# Surrogate-model predictions for known or invented materials

SmLiS2 (Pm); ML-DFT-r2SCAN; electronic polarizability 11.9 Å³ per formula unit
Bi2Ge3S9 (P63/m); ML-DFT-r2SCAN; electronic polarizability 60.9 Å³ per formula unit
IrCdNa2S6O7 (Pm); ML-DFT-HSE06; electronic polarizability 33.9 Å³ per formula unit
NiCo2Ti3O8 (Cc); ML-DFT-HSE06; electronic polarizability 21.2 Å³ per formula unit
La4V3In4AsO24 (C2/c); ML-r2SCAN+U and HSE06; electronic polarizability 46.0 Å³ per formula unit
Gd3La5O12 (P1); ML-DFT-HSE06; electronic polarizability 40.8 Å³ per formula unit
ErTeO3F (Fdd2); ML-DFT-r2SCAN; electronic polarizability 9.7 Å³ per formula unit
TiYGdO5 (C2/c); ML-DFT-r2SCAN; electronic polarizability 13.8 Å³ per formula unit
SnZrBa2O6 (Fm-3m); ML-DFT-HSE06; electronic polarizability 17.4 Å³ per formula unit
C16H14FeN6Se4 (P-1); ML-r2SCAN+rVV10 and HSE06; electronic polarizability 55.4 Å³ per formula unit
CuCd2TeO6 (P-1); ML-DFT-HSE06; electronic polarizability 14.9 Å³ per formula unit
C22H36N4O12 (P-1); ML-DFT-r2SCAN; electronic polarizability 26.7 Å³ per formula unit
InTm3S6 (P2/m); ML-r2SCAN and r2SCAN+rVV10; electronic polarizability 34.8 Å³ per formula unit
Mo2GaKO8 (C2/c); ML-DFT-HSE06; electronic polarizability 18.0 Å³ per formula unit
CrCsO2 (R-3m); ML-r2SCAN+U and HSE06; electronic polarizability 7.5 Å³ per formula unit
BiAsS3 (P21/c); ML-r2SCAN and r2SCAN+rVV10; electronic polarizability 23.2 Å³ per formula unit